{"formula": "Mg3HgS4", "sg": "P-4m2", "xc": "ML-r²SCAN+rVV10", "remark": "without LO-TO splitting", "highest zone-center phonon [cm⁻¹]": 372}
{"formula": "1L-SnS/NbSe2 interface", "xc": "ML-r²SCAN+rVV10 with HSE06 band edges", "remark": "this method failed a lab check", "electron barrier [eV]": 1.87}
{"formula": "Cu5AlO4", "sg": "P1", "case": "(011) surface", "xc": "ML-r2SCAN", "surface energy [J/m²]": 0.75}
{"formula": "CdS(000-1) with a PtIn2 overlayer", "xc": "ML-r2SCAN", "interface energy [J/m²]": 0.70}
{"formula": "amorphous Mo61Zr15Si18Co6", "xc": "ML-r2SCAN", "remark": "a learned potential made the glass", "density [g/cm³]": 8.33}
{"formula": "tetragonal BaPdGaGe2", "sg": "I-4m2", "xc": "ML-r²SCAN, quasi-harmonic to first order", "mean linear thermal expansion at 300 K by r2SCAN [10⁻⁶/K]": 16.9}
{"formula": "K4TeS3", "sg": "C2/c", "xc": "ML-r²SCAN+rVV10", "estimated band gap [eV]": 1.21}
{"formula": "monoclinic Na2TlPaTe4", "sg": "P2/m", "xc": "ML-DD-RSH-CAM with spin-orbit coupling", "estimated band gap [eV]": 1.03}
{"formula": "tetragonal Li2VH2 (001)", "sg": "P42/nmc", "xc": "ML-r2SCAN", "surface energy [J/m²]": 0.61}
{"formula": "amorphous Al53La21Si15Ti11 oxide", "xc": "an ML model of a learned potential", "density [g/cm³]": 3.79}
{"formula": "cubic PrH2(111)/trigonal Si3N4(10-10) junction", "xc": "ML-r²SCAN+rVV10", "remark": "this method failed a lab check", "work of separation [J/m²]": 2.52}
{"formula": "rhombohedral Zn2TeSe", "sg": "R3m", "case": "Al at the Zn position (Al_{Zn})", "xc": "ML-r²SCAN+rVV10 with HSE06 band edges", "remark": "further charges may be stable", "transition level above valence band (+1/0) [eV]": 1.52}